Q: What does ML-r²SCAN give for the LuSn–a-Al2O3 interface (remark: a learned potential made the glass)?
A: The unrelaxed work of adhesion is 2.14 J/m2.

Task: estimate the ML-r²SCAN with HSE06 band edges result for Mn on Te's site in Al6Si3Sn2GeTe18 (Cm) (in the growth that favours it most) (remark: further charges may be stable).
Answer: midgap formation energy 2.21 eV

Q: What does ML-r²SCAN give for Re3W on amorphous Al2O3 (remark: a learned potential made the glass)?
A: The unrelaxed work of adhesion is 2.39 J/m2.

Task: estimate the ML-r²SCAN result for amorphous titanium zirconium hafnium oxide (Zr/(Ti+Zr+Hf) = 0.32, Hf/(Ti+Zr+Hf) = 0.3) (remark: a learned potential made the glass).
Answer: DC dielectric constant 23.9